Calculated results with some random noise added

At the approximate hybrid DFT (HSE06) level, a pair made of substitutional F on the C site and N in an interstitial position in 4H-silicon carbide (remark: F_C–N_i can rearrange into a lower defect; N_i can rearrange into a lower defect) shows a pairing energy (F_{C}^+ + N_{i}^0 → (F_{C}–N_{i})^+, positive if bound) of 4.6 eV.
According to approximate hybrid DFT (HSE06), a pair made of substitutional La on the Hf site and F in an interstitial position in m-hafnia (remark: the host may rearrange around La_Hf–F_i(+1); a lower state of La_Hf–F_i(+1) may be missing; F_i(+1) can rearrange into a lower defect; F_i can rearrange into a lower defect) has a pairing energy (La_{Hf}^0 + F_{i}^+ → (La_{Hf}–F_{i})^+, positive if bound) of 2.17 eV.
At the approximate hybrid DFT (HSE06) level, a pair made of a substitutional Sb atom and H in an interstitial position in diamond cubic silicon in No. 227 shows a pairing energy (Sb_{Si}^+ + H_{i}^+ → (Sb_{Si}–H_{i})^2+, positive if bound) of -0.8 eV.
At the approximate hybrid DFT (HSE06) level, Mg on Zr's site next to Ta on Zr's site in monoclinic ZrO2 in P21/c (remark: the host may rearrange around Mg_Zr–Ta_Zr(+2); the host may rearrange around Mg_Zr(+1)) shows a pairing energy (Mg_{Zr}^+ + Ta_{Zr}^+ → (Mg_{Zr}–Ta_{Zr})^2+, positive if bound) of -0.38 eV.
At the approximate hybrid DFT (HSE06) level, a vacancy of O next to a vacancy of O in alpha-quartz SiO2 in P3221 (remark: v_O–v_O(+2) may not be converged) shows a pairing energy (v_{O}^0 + v_{O}^2+ → (v_{O}–v_{O})^2+, positive if bound) of 0.94 eV.
According to approximate hybrid DFT (HSE06), a pair made of a missing Zn atom and H in an interstitial position in wurtzite zinc oxide has a pairing energy (v_{Zn}^2- + H_{i}^+ → (v_{Zn}–H_{i})^-, positive if bound) of 2.59 eV.
At the approximate hybrid DFT (HSE06) level, Fe on Ga's site next to interstitial Li in beta-Ga2O3 in C2/m shows a pairing energy (Fermi level at the host's own trapped hole's level, positive if bound) of -0.42 eV.
At the approximate hybrid DFT (HSE06) level, a pair made of substitutional N on the O site and substitutional Si on the Y site in cubic yttria in No. 206 shows a pairing energy (EF = Ev + Eg/2, positive if bound) of 1.16 eV.
At the approximate hybrid DFT (HSE06) level, a pair made of substitutional Zr on the Sc site and a missing Sc atom in bixbyite scandia shows a pairing energy (EF = Ev + Eg/2, positive if bound) of 0.83 eV.
According to approximate hybrid DFT (HSE06), a pair made of substitutional Si on the Ga site and substitutional Si on the Ga site in wurtzite gallium nitride has a pairing energy (neutral defects, positive if bound) of -0.69 eV.
At the approximate hybrid DFT (HSE06) level, a pair made of substitutional Hf on the Al site and substitutional Hf on the Al site in wurtzite aluminum nitride shows a pairing energy (p-type limit, EF = Ev, positive if bound) of -1.13 eV.
According to approximate hybrid DFT (HSE06), a pair made of substitutional La on the Zr site and substitutional Y on the Hf site in monoclinic ordered Hf0.5Zr0.5O2 in No. 7 (chemically ordered alloy) has a pairing energy (neutral defects, positive if bound) of 0.26 eV.
At the approximate hybrid DFT (HSE06) level, a pair made of substitutional B on the Si site and substitutional Y on the Hf site in tetragonal HfSiO4 (hafnium silicate) in No. 141 shows a pairing energy (B_{Si}^0 + Y_{Hf}^- → (B_{Si}–Y_{Hf})^-, positive if bound) of 0.36 eV.